Machine-learning estimates, not calculations

ML-predicted r²SCAN+rVV10 gives P-421c Pd4S(100) on I41/amd YPO4(110) (remark: this method failed a lab check: work of separation) a work of separation of 0.84 J/m². ML-predicted r²SCAN+rVV10 predicts that the hexagonal Zn(10-10)/W(110) [Im-3m] interface has a work of separation of 3.11 J/m². ML-predicted r²SCAN+rVV10 predicts that P6/mmm LaZn5(11-21) on Cmcm TaB(010) has a work of separation of 3.58 J/m². ML-predicted r²SCAN+rVV10 predicts that P63/mmc NiSb(10-10) on Pnma LaBO3(101) (remark: this method failed a lab check: work of separation) has a work of separation of 0.35 J/m². ML-predicted r²SCAN+rVV10 gives P63/mmc CuAlO2(10-10) on Pnnm InS(100) a work of separation of 0.49 J/m². ML-predicted r²SCAN+rVV10 predicts that R-3 CaSnF6(01-12) on Fm-3m Rb2Se(110) has a work of separation of 0.5 J/m². ML-predicted r²SCAN+rVV10 predicts that Mo(110) deposited on Ta2B(101) (remark: this method has passed no lab check, and failed one on pairs that react) has a work of separation of 4.92 J/m². ML-predicted r²SCAN+rVV10 gives the cubic ThGe(100)/cubic Pd16S7(110) interface a work of separation of 2.88 J/m². ML-predicted r²SCAN+rVV10 gives Fm-3m NdSb(100) on Fd-3m LuRh2(100) a work of separation of 2.28 J/m². ML-predicted r²SCAN+rVV10 gives the cubic Ni3Si(100)/cubic Au(111) interface a work of separation of 3.55 J/m². ML-predicted r²SCAN+rVV10 gives CuAu(101) deposited on rutile-type SiO2(100) (remark: this method failed a lab check: a work of adhesion's change between two substrates) a work of separation of 0.44 J/m². ML-predicted r²SCAN+rVV10 gives Ir(111) deposited on Mo2C(101) (remark: this method has passed no lab check, and failed one on pairs that react) a work of separation of 4.46 J/m².